Machine-learning estimates, not calculations

1. rhombohedral B6As (01-12) deposited on tetragonal Sr2ZnN2 (110): ML-r²SCAN+rVV10 work of separation 1.97 J/m²
2. cubic Co (100) deposited on trigonal SrGeTeO6 (11-20): ML-r²SCAN+rVV10 (remark: this method failed a lab check: work of separation) work of separation 2.15 J/m²
3. cubic PrN (100) deposited on orthorhombic Ba2ZnBi2 (010): ML-r²SCAN+rVV10 work of separation 0.65 J/m²
4. orthorhombic Ru5Si3 (010) deposited on tetragonal CoPt (101): ML-r²SCAN+rVV10 work of separation 3.78 J/m²
5. tetragonal Ta5Si3 (101) deposited on monoclinic Pt3Si (11-1): ML-r²SCAN+rVV10 work of separation 4.54 J/m²
6. cubic ScPt3 (111) deposited on hexagonal SrPd5 (0001): ML-r²SCAN+rVV10 work of separation 3.61 J/m²
7. tetragonal WSi2 (110) deposited on orthorhombic Pd2B (010): ML-r²SCAN+rVV10 work of separation 3 J/m²
8. rhombohedral Ni3S2 (01-12) deposited on cubic ZrRu (100): ML-r²SCAN+rVV10 work of separation 4.3 J/m²
9. cubic NbN (100) deposited on SnSe (111) [Cmcm]: ML-r²SCAN+rVV10 (remark: this method failed a lab check: work of separation) work of separation 1.21 J/m²
10. tetragonal V8N (110) deposited on hexagonal RhTe (10-10): ML-r²SCAN+rVV10 work of separation 3.4 J/m²
11. cubic Na (110) deposited on cubic PaN (111): ML-r²SCAN+rVV10 work of separation 1.18 J/m²
12. Pd(001) on LiNbO3(11−20) (lithium niobate structure): ML-r²SCAN+rVV10 (remark: this method failed a lab check: a work of adhesion's change between two substrates) work of separation 1.04 J/m²
13. rhombohedral TlBiTe2 (0001) deposited on monoclinic GaTe (20-1): ML-r²SCAN+rVV10 work of separation 0.19 J/m²
14. hexagonal WC (11-20) deposited on orthorhombic VB (010): ML-r²SCAN+rVV10 work of separation 5.75 J/m²
15. cubic Na2Te (110) deposited on cubic Sc4C3 (110): ML-r²SCAN+rVV10 work of separation 1.05 J/m²
16. Pbca HfO2(001) on P2/c InTaO4(010): ML-r²SCAN+rVV10 work of separation 2.43 J/m²
17. hexagonal FeSn (20-21) deposited on trigonal BaMg2P2 (10-11): ML-r²SCAN+rVV10 (remark: this method failed a lab check: work of separation) work of separation 0.83 J/m²
18. rhombohedral Y2C (0001) deposited on cubic ScPd3 (111): ML-r²SCAN+rVV10 work of separation 3.08 J/m²
19. tetragonal Mo2N (001) deposited on tetragonal TiAl3 (001): ML-r²SCAN+rVV10 work of separation 3.71 J/m²
20. tetragonal AgInTe2 (110) deposited on tetragonal SnO2 (100): ML-r²SCAN+rVV10 work of separation 0.68 J/m²
21. hexagonal AuSn (0001) deposited on hexagonal WC (11-20): ML-r²SCAN+rVV10 work of separation 2.81 J/m²
22. I41/amd Mo2N(001) on Fm-3m ThSe(100): ML-r²SCAN+rVV10 work of separation 2.14 J/m²
23. cubic ThN (111) deposited on tetragonal IrO2 (100): ML-r²SCAN+rVV10 work of separation 5.56 J/m²
24. tetragonal V5Si3 (100) deposited on tetragonal V3S (100): ML-r²SCAN+rVV10 work of separation 5.17 J/m²